W₃MoI₄Cl₁₂O₄ (Cc, No. 9) (at 300 K) was studied in ML-r2SCAN+rVV10, where its thermal-conductivity-weighted median phonon group velocity equals 1.42 km s⁻¹.
ZnMgSe₂ (P1, No. 1) was studied in ML-DFT-HSE06, where its estimated minimum direct energy gap equals 2.94 eV.
NdCsP₄O₁₂ (C2/c, No. 15) was studied in ML-DFT-r2SCAN, where its polaron binding energy for electrons equals 161 meV.
Al4CrSn3 (I4/mcm) was studied in ML-DFT-r2SCAN, where its largest sphere-integrated spin magnetic moment equals 2.66 μ_B.